Estimated by a model fitted to DFT

surrogate HSE06 gives the O-Y pair (O_Hf–Y_Hf) in HZO (space group Pc, no. 7) (an ordered alloy) (remark: shallow levels aren't counted) a (4-/5-) level relative to the valence band maximum of 4.39 eV.
ML-predicted HSE06 predicts that the C-N pair (C_Si–N_i) in low quartz (silica) (remark: shallow levels aren't counted) has a (2+/+) level relative to the valence band maximum of 0.72 eV.
ML-predicted HSE06 gives the B-Si pair (B_C–Si_C) in carbon (space group Fd-3m, no. 227) (remark: shallow levels aren't counted) a (+/0) level relative to the valence band maximum of 0.29 eV.
ML-estimated HSE06 gives the C-Mn pair (C_Al–Mn_i) in sapphire (aluminum oxide) (remark: shallow levels aren't counted) a (2-/3-) level relative to the valence band maximum of 6.91 eV.
ML-predicted HSE06 predicts that Cl on C's site next to S on C's site in 4H-SiC (space group P63mc) (remark: shallow levels aren't counted) has a (4+/3+) level relative to the valence band maximum of 1.08 eV.
estimated HSE06 gives the Cd-Si pair (Cd_Ga–Si_Ga) in monoclinic gallium(III) oxide (remark: shallow levels aren't counted) a (+/0) level relative to the valence band maximum of 0.64 eV.
ML-predicted HSE06 gives the Lu-Mg pair (Lu_Hf–Mg_Hf) in ferroelectric orthorhombic hafnia (remark: shallow levels aren't counted) a (-/3-) level relative to the valence band maximum of 1.57 eV.
ML-estimated HSE06 gives the Cl-K pair (Cl_N–K_Al) in aluminum nitride (remark: shallow levels aren't counted) a (0/-) level relative to the valence band maximum of 5.46 eV.
ML-predicted HSE06 predicts that the C-Mn pair (C_i–Mn_i) in gallium nitride (remark: shallow levels aren't counted) has a (0/-) level relative to the valence band maximum of 2.91 eV.
ML-estimated HSE06 predicts that the Fe-Na pair (Fe_i–Na_i) in germanium (remark: shallow levels aren't counted) has a (2+/+) level relative to the valence band maximum of 0.2 eV.
ML-HSE06 predicts that the Ga-Cu pair (Ga_O–Cu_i) in wurtzite beryllium oxide (space group P6_3mc, no. 186) (remark: shallow levels aren't counted) has a (+/0) level relative to the valence band maximum of 3.9 eV.
surrogate HSE06 predicts that the Re-Li pair (Re_Mo–Li_i) in 2H-molybdenum disulphide (space group P6_3/mmc, no. 194) (remark: shallow levels aren't counted) has a (2+/+) level relative to the valence band maximum of 0.57 eV.